Machine-learning estimates, not calculations

ML-estimated r2SCAN+rVV10 run on TiN (100) on K₂Se (110) (remark: this method failed a lab check: work of separation) finished: work of separation = 0.5 J/m^2
ML-estimated r2SCAN+rVV10 run on GeAsSe (001) on ScN (100) finished: work of separation = 0.5 J/m^2
ML-estimated r2SCAN+rVV10 run on Cmc21 Bi2SiO5(110) on Pna21 CdP2(100) finished: work of separation = 0.8 J/m^2
ML-estimated r2SCAN+rVV10 run on I-4 Zr3Te(101) on Im-3m Mo(110) finished: work of separation = 3.4 J/m^2
ML-estimated r2SCAN+rVV10 run on MgPd (111) on cubic ZnS (111)B (remark: this method failed a lab check: work of separation) finished: work of separation = 1.7 J/m^2
ML-estimated r2SCAN+rVV10 run on In (101) on a Pd₂Si (0001) substrate (remark: this method has passed no lab check, and failed one on pairs that react) finished: work of separation = 2.1 J/m^2
ML-estimated r2SCAN+rVV10 run on F-43m NiMnSb(111) on P63/mmc Ti2InN(0001) finished: work of separation = 3.6 J/m^2
ML-estimated r2SCAN+rVV10 run on Ni(001) on BN(110) (zinc blende structure) (remark: this method failed its lab check) finished: work of separation = 2.3 J/m^2
ML-estimated r2SCAN+rVV10 run on Im-3m W(110) on P-6m2 LiPd(0001) finished: work of separation = 4 J/m^2
ML-estimated r2SCAN+rVV10 run on LaH₂ (110) on PdTe (101̄0) finished: work of separation = 2.2 J/m^2
ML-estimated r2SCAN+rVV10 run on Pmn21 Cu2MgSiS4(010) on P-3m1 Li2CeP2(0001) finished: work of separation = 0.5 J/m^2
ML-estimated r2SCAN+rVV10 run on Ce (111) on a Ti-ended Ti₃SiC₂ (0001) substrate (remark: this method has passed no lab check, and failed one on pairs that react) finished: work of separation = 2.9 J/m^2
ML-estimated r2SCAN+rVV10 run on I4/mmm WSi2(001) on F-43m AgI(100) (remark: this method failed a lab check: work of separation) finished: work of separation = 0.9 J/m^2
ML-estimated r2SCAN+rVV10 run on cubic CuI (100) on BeO (101̄0) finished: work of separation = 0.4 J/m^2
ML-estimated r2SCAN+rVV10 run on Fe (110) on PdSi (101) finished: work of separation = 3.7 J/m^2
ML-estimated r2SCAN+rVV10 run on SnTe (110) on ScPtSb (110) finished: work of separation = 1.5 J/m^2
ML-estimated r2SCAN+rVV10 run on Pt (111) on an InTaO₄ (010) substrate (remark: this method failed a lab check: a work of adhesion's change between two substrates) finished: work of separation = 1.3 J/m^2
ML-estimated r2SCAN+rVV10 run on Ti₂GaN (0001) on YGe₃ (021) finished: work of separation = 3.7 J/m^2
ML-estimated r2SCAN+rVV10 run on HoS (100) on cubic ZnS (100) (remark: this method failed a lab check: work of separation) finished: work of separation = 1.3 J/m^2
ML-estimated r2SCAN+rVV10 run on Im-3m W(110) on Fm-3m Co2MnGa(111) finished: work of separation = 5.3 J/m^2
ML-estimated r2SCAN+rVV10 run on Ba₃SnO (110) on MoP (0001) finished: work of separation = 1.6 J/m^2
ML-estimated r2SCAN+rVV10 run on Cr₂AlC (0001) on Mo (111) finished: work of separation = 4.6 J/m^2
ML-estimated r2SCAN+rVV10 run on Pm-3m CsPbBr3(100) on Cmcm Sr3Sn2O7(100) finished: work of separation = 0.9 J/m^2
ML-estimated r2SCAN+rVV10 run on P6/mmm NbB2(10-11) on Pnnm FeSe2(001) (remark: this method failed a lab check: work of separation) finished: work of separation = 1.7 J/m^2
ML-estimated r2SCAN+rVV10 run on Fm-3m ScS(100) on Pm-3m TbMg(110) finished: work of separation = 1.4 J/m^2
ML-estimated r2SCAN+rVV10 run on Pd (100) on CsO (011) (remark: this method failed a lab check: work of separation) finished: work of separation = 0.6 J/m^2
ML-estimated r2SCAN+rVV10 run on VIr₃ (111) on NbPd₃ (112) finished: work of separation = 5.2 J/m^2
ML-estimated r2SCAN+rVV10 run on HfB₁₂ (100) on ZrN (100) finished: work of separation = 2.9 J/m^2
ML-estimated r2SCAN+rVV10 run on HfTe₂ (0001) on LaB₆ (111) finished: work of separation = 0.5 J/m^2
ML-estimated r2SCAN+rVV10 run on Pt₃Si (111̄) on TlAgTe (001) (remark: this method failed a lab check: work of separation) finished: work of separation = 1.7 J/m^2
ML-estimated r2SCAN+rVV10 run on YCo₅ (101̄0) on Pt₂Ge₃ (100) finished: work of separation = 3.7 J/m^2
ML-estimated r2SCAN+rVV10 run on Bi₂TeO₅ (100) on ZnSe (100) finished: work of separation = 0.6 J/m^2